{"formula": "triclinic KGaCl4", "sg": "#2", "xc": "ML-r²SCAN+rVV10", "E_f [eV atom⁻¹]": -1.77}